Estimates, from a fitted model

Columns: ML-estimated Knoop hardness [GPa]; ML-estimated Young's modulus [GPa]
Ba2Cu2Mn2O5 | 4.63, 92
Al1.044Co0.904Mn0.0475Cr0.0005 | 6.8, 252
YNiSn2 | 3.02, 96
CsSe | 0.63, 17.1
Nb4MnO8 | 12.1, 197
Mn0.8775Cd0.0975Pt1.0125S1.0125 | 3.31, 83
Pd2.86Au0.14Pb | 2.49, 131
Te1.37Pb0.022Sn0.528Pt | 3.16, 82
Al3Pd | 6.6, 154
Hf0.4Zr0.6 | 2.04, 110
CsGd2CuS4 | 2.61, 71
CaSr3Ti4O12 | 9.2, 257
Nb0.6Co0.4C | 19.7, 402
Pt0.47Rh0.53 | 0.81, 289
Ni0.9Pd0.1 | 1.39, 209
Al0.9Ga0.1As | 5.8, 105